Estimated by a model fitted to DFT

AlWO4(20-1) on CuGaSe2(101) was studied in ML-estimated r2SCAN+rVV10, where its work of separation equals 0.82 J m-2. Within ML-estimated r2SCAN+rVV10, Ti3InN(100) on BaMg2Sb2(0001) (remark: this method failed a lab check: work of separation) is found to have a work of separation of 1.72 J m-2. Ti5Al2C3(0001) on RuB2(100) was studied in ML-estimated r2SCAN+rVV10, where its work of separation equals 4.74 J m-2. LaNi2(111) on InAs(111)A was studied in ML-estimated r2SCAN+rVV10 (remark: this method failed a lab check: work of separation), where its work of separation equals 2.48 J m-2. Within ML-estimated r2SCAN+rVV10, TiSi2(010) [Fddd] on As2Te3(001) (remark: this method failed a lab check: work of separation) is found to have a work of separation of 1.13 J m-2. ZrH2(101) on Nd2O3(01-11) was studied in ML-estimated r2SCAN+rVV10 (remark: this method failed a lab check: work of separation), where its work of separation equals 1.24 J m-2. cubic TaN(100) on Gd2BiO2(103) was studied in ML-estimated r2SCAN+rVV10, where its work of separation equals 1.91 J m-2. Pm-3m ScAl3(100) on Cmc21 MoP2(010) was studied in ML-estimated r2SCAN+rVV10, where its work of separation equals 1.88 J m-2. CdAs2(110) on CsCuO(110) was studied in ML-estimated r2SCAN+rVV10, where its work of separation equals 0.84 J m-2. ReO3(110) with a Pd(001) overlayer was studied in ML-estimated r2SCAN+rVV10 (remark: this method has passed no lab check, and failed one on pairs that react), where its work of separation equals 0.9 J m-2. HoTl(110) on cubic GeTe(110) was studied in ML-estimated r2SCAN+rVV10 (remark: this method failed a lab check: work of separation), where its work of separation equals 1.44 J m-2. Within ML-estimated r2SCAN+rVV10, Al3Sc(111) on HfSi2(111) (C49 structure) (remark: this method has passed no lab check, and failed one on pairs that react) is found to have a work of separation of 2.34 J m-2. P4/mcc TaTe4(100) on P42/mnm GeO2(110) was studied in ML-estimated r2SCAN+rVV10 (remark: this method failed a lab check: work of separation), where its work of separation equals 0.47 J m-2. Within ML-estimated r2SCAN+rVV10, P-3m1 Ba5Ta4O15(0001) on I-42m Cu2CdGeSe4(103) is found to have a work of separation of 0.42 J m-2. Pm-3m HfRu(110) on Fm-3m Cu(110) was studied in ML-estimated r2SCAN+rVV10, where its work of separation equals 3.76 J m-2. corundum-structured Al2O3(11−20) with a Be(0001) overlayer was studied in ML-estimated r2SCAN+rVV10 (remark: this method failed a lab check: a work of adhesion's change between two substrates), where its work of separation equals 1.16 J m-2. Bi2O2Te(112) on Ca3V2O8(100) was studied in ML-estimated r2SCAN+rVV10, where its work of separation equals 1.18 J m-2. Os(0001) on GdNbO4(22-1) was studied in ML-estimated r2SCAN+rVV10 (remark: this method failed a lab check: work of separation), where its work of separation equals 1.71 J m-2. Mo5Si3(101) with a Cr(110) overlayer was studied in ML-estimated r2SCAN+rVV10 (remark: this method has passed no lab check, and failed one on pairs that react), where its work of separation equals 4.08 J m-2. Sr2Ru3O10(100) on Bi3Se4(0001) was studied in ML-estimated r2SCAN+rVV10, where its work of separation equals 0.29 J m-2. Within ML-estimated r2SCAN+rVV10, α-cristobalite-structured SiO2(111) with an Ir(001) overlayer (remark: this method failed a lab check: a work of adhesion's change between two substrates) is found to have a work of separation of 1.04 J m-2. NbP(001) on CoF2(110) was studied in ML-estimated r2SCAN+rVV10 (remark: this method failed a lab check: work of separation), where its work of separation equals 2.1 J m-2. ScPt3(111) on ZnGeO3(0001) was studied in ML-estimated r2SCAN+rVV10 (remark: this method failed a lab check: work of separation), where its work of separation equals 1.59 J m-2. Within ML-estimated r2SCAN+rVV10, YRh2(111) on MoO3(100) (remark: this method failed a lab check: work of separation) is found to have a work of separation of 3.62 J m-2. Within ML-estimated r2SCAN+rVV10, SnNb2O6(100) on Ca3V2O8(100) is found to have a work of separation of 0.36 J m-2. Pm-3m SrTl(111) on I4/mcm Ta5Ge3(110) was studied in ML-estimated r2SCAN+rVV10, where its work of separation equals 2.1 J m-2. Within ML-estimated r2SCAN+rVV10, Cu(111) on YSi(010) is found to have a work of separation of 2.41 J m-2. In(101) on LaYO3(100) was studied in ML-estimated r2SCAN+rVV10 (remark: this method failed a lab check: work of separation), where its work of separation equals 0.85 J m-2. Re(10-10) on CuCl(110) was studied in ML-estimated r2SCAN+rVV10 (remark: this method failed a lab check: work of separation), where its work of separation equals 1.88 J m-2. B6As(10-11) on InP(110) was studied in ML-estimated r2SCAN+rVV10, where its work of separation equals 2.16 J m-2. Within ML-estimated r2SCAN+rVV10, In(110) on Ca3SnO(100) (remark: this method failed a lab check: work of separation) is found to have a work of separation of 1.23 J m-2. Within ML-estimated r2SCAN+rVV10, Cr2AlC(0001) on Ca(111) is found to have a work of separation of 2.49 J m-2.